Estimated by a model fitted to DFT

R-3m Bi(01-12) on R-3m Sb(0001) by surrogate r2SCAN+rVV10 → ideal work of separation 0.36 J/m²
film of magnesium antimonate (100) (P42/mnm) on gallium nitride (110) (F-43m) by surrogate r2SCAN+rVV10 → ideal work of separation 3.59 J/m²
film of Pt2Ge3(100) (Pnma) on Cd2GeAs4(001) (Pnma) by surrogate r2SCAN+rVV10 (remark: this method failed a lab check: work of separation) → ideal work of separation 1.63 J/m²
film of aluminum(100) (Fm-3m) on Cu2CdSiTe4(103) (I-42m) by surrogate r2SCAN+rVV10 (remark: this method failed a lab check: work of separation) → ideal work of separation 0.83 J/m²